## amorphous cesium-germanium-tellurium-selenium (20 at.% Cs, 48 at.% Ge, 22 at.% Te and 10 at.% Se)
ML-r2SCAN with HSE06's shift results
remark: a learned potential made the glass; this method failed a lab check
predicted Tauc band gap: 0.80 eV

## Li4BaSrCaGe2N6 (space group C2, #5)
ML-r2SCAN meta-GGA results
incompressibility: 85 GPa

## Ga2Al (space group C2/m)
ML-r2SCAN meta-GGA results
incompressibility: 70 GPa

## Ba4PdTi2SnO12 (space group R-3m, #166)
ML-G0W0 with spin-orbit coupling results
predicted VBM–CBM gap: 3.25 eV

## Ba6Na4InBr3O8 (space group P-1, #2)
ML-r2SCAN+rVV10 results
hole eff. mass: 6.8 m_0

## AlSc2N3 (space group P-3m1, #164), Sc interstitial (Sc_i)
ML-r2SCAN with HSE06 band edges results
remark: further charges may be stable
charge-state transition level (1+/0) referenced to the VBM: 1.70 eV

## Zn5Bi6As4Se20 (space group R-3m, #166)
ML-r2SCAN meta-GGA results
high-frequency dielectric constant ε∞: 13.7

## junction between InGaAs (In fraction 0.875) and In0.5Al0.125Ga0.375As grown on AlAs0.9375Sb0.0625(001)
ML-HSE06 + spin-orbit coupling results
remark: this method failed a lab check
valence-band offset (first layer minus the second layer): 0.20 eV

## Sr9YMg2Al6 (space group Fm-3m, #225)
ML-r2SCAN meta-GGA results
modulus of rigidity (G): 19.7 GPa

## Ni3P2S8 (space group P-3m1, #164), substitutional B on the S site (B_S)
ML-DD-RSH-CAM results
remark: further charges may be stable
charge-state transition level (0/1−) referenced to the VBM: 2.12 eV

## KLa4SnO7 (space group Cm, #8)
ML-r2SCAN meta-GGA results
total (electronic + ionic) dielectric constant: 22.1

## TiO_x-inserted amorphous SiO2/HfO2 at a cation dose of 3.6×10¹⁴ cm⁻²
ML-r2SCAN meta-GGA results
remark: a learned potential made the glass; this method failed a lab check; the HfO2 is largely crystalline
threshold-voltage change (ΔVTH): -0.090 V

## Ti2AlC on 3C-SiC(001)
ML-r2SCAN meta-GGA results
interfacial energy per unit area (γ_int): 0.42 J/m^2

## CaAg on O-terminated diamond (100)
ML-r2SCAN meta-GGA results
interfacial energy per unit area (γ_int): -4.79 J/m^2

## AgGa3(001) surface (space group Cmcm, #63)
ML-r2SCAN meta-GGA results
E_surf: 0.58 J/m^2

## ordered BaTe0.75S0.25 (space group P-43m, #215), Ba_i diffusion, ion charge: 2, path: the easiest
ML-HSE06 on a learned potential's paths results
migration energy: 0.70 eV